Estimates for ideal, clean interfaces

When PbCl2 (001) on top of hexagonal CdSe (0001)A is calculated with estimated r²SCAN+rVV10, the work of separation is 0.65 J/m².
We ran estimated r²SCAN+rVV10 on Zr5Te4 (110) on top of TiAl3 (001) and found that its work of separation is 1.91 J/m².
When DyH2 (111) on top of CoGa (110) is calculated with estimated r²SCAN+rVV10, the work of separation is 2.17 J/m².
When MoSi2 (001) on top of AcH2 (110) is calculated with estimated r²SCAN+rVV10, the work of separation is 1.63 J/m².
We ran estimated r²SCAN+rVV10 on Lu (10-11) on top of fcc Co (100) and found that its work of separation is 3.77 J/m².
When Te (10-10) on top of La2O2Te (103) is calculated with estimated r²SCAN+rVV10, the work of separation is 0.49 J/m².
When PbTe (110) on top of K2Se (111) is calculated with estimated r²SCAN+rVV10, the work of separation is 0.36 J/m².
We ran estimated r²SCAN+rVV10 on TaMoN (001) on top of CaP (10-10) (remark: this method failed a lab check: work of separation) and found that its work of separation is 1.44 J/m².
When NbAs (101) on top of AuSn4 (010) is calculated with estimated r²SCAN+rVV10, the work of separation is 1.72 J/m².
When Cd (0001) on top of YB6 (110) is calculated with estimated r²SCAN+rVV10, the work of separation is 1.31 J/m².
We ran estimated r²SCAN+rVV10 on PdTe (10-10) on top of Mg3Sb2 (10-11) (remark: this method failed a lab check: work of separation) and found that its work of separation is 0.58 J/m².
When P63/m Nb3S4(10-10) on P-6m2 GaSe(0001) is calculated with estimated r²SCAN+rVV10 (remark: this method failed a lab check: work of separation), the work of separation is 0.76 J/m².
When P4/mmm CuAu(001) on I4/mmm Gd2BiO2(101) is calculated with estimated r²SCAN+rVV10, the work of separation is 1.63 J/m².
We ran estimated r²SCAN+rVV10 on Pnma SnSe(100) on Pbca HfO2(011) and found that its work of separation is 0.63 J/m².
We ran estimated r²SCAN+rVV10 on Be (0001) on top of GeSb2Te4 (0001) (remark: this method failed a lab check: work of separation) and found that its work of separation is 0.37 J/m².
We ran estimated r²SCAN+rVV10 on Nb3Te (110) on top of MgB2 (10-11) and found that its work of separation is 4.1 J/m².
We ran estimated r²SCAN+rVV10 on Pnnm PtO2(110) on Fm-3m RbI(100) and found that its work of separation is 0.71 J/m².
We ran estimated r²SCAN+rVV10 on Fd-3m TiW(111) [bcc (111)] on R-3m MoB2(10-14) and found that its work of separation is 4.4 J/m².
We ran estimated r²SCAN+rVV10 on Pm-3m PrCd(111) on Fm-3m RaF2(111) (remark: this method failed a lab check: work of separation) and found that its work of separation is 0.74 J/m².
When Pd20Te7 (11-20) on top of trigonal La2O3 (0001) is calculated with estimated r²SCAN+rVV10 (remark: this method failed a lab check: work of separation), the work of separation is 0.85 J/m².
We ran estimated r²SCAN+rVV10 on TiSi2 (010) [Cmcm] on top of PbTe (100) (remark: this method failed a lab check: work of separation) and found that its work of separation is 1.31 J/m².
When GdAlO3 (001) on top of cubic ZrO2 (110) is calculated with estimated r²SCAN+rVV10, the work of separation is 2.36 J/m².
When Zn (0001) on top of Li2Te (110) is calculated with estimated r²SCAN+rVV10 (remark: this method failed a lab check: work of separation), the work of separation is 0.49 J/m².
We ran estimated r²SCAN+rVV10 on Fd-3m NdPt2(110) on P6/mmm ZrB2(10-11) and found that its work of separation is 3.33 J/m².
When AgInSe2 (101) on top of LiI (110) is calculated with estimated r²SCAN+rVV10, the work of separation is 0.31 J/m².
We ran estimated r²SCAN+rVV10 on TaC (100) on top of KAuO2 (001) (remark: this method failed a lab check: work of separation) and found that its work of separation is 0.33 J/m².
When PtCoO2 (01-12) on top of Ti (0001) is calculated with estimated r²SCAN+rVV10, the work of separation is 5.23 J/m².
When Pt2Te3 (0001) on top of HfMo2 (111) is calculated with estimated r²SCAN+rVV10, the work of separation is 2.34 J/m².
When Fm-3m La(110) on P21/m MoTe2(001) is calculated with estimated r²SCAN+rVV10, the work of separation is 1.63 J/m².
We ran estimated r²SCAN+rVV10 on KZnF3 (110) on top of K2HgO2 (001) and found that its work of separation is 0.32 J/m².
We ran estimated r²SCAN+rVV10 on TiAl3 (112) on top of BaZrO3 (100) (remark: this method failed a lab check: work of separation) and found that its work of separation is 1.15 J/m².
We ran estimated r²SCAN+rVV10 on P63/mmc Hf3Al3C5(0001) on P4/mmm CoPt(100) and found that its work of separation is 3.37 J/m².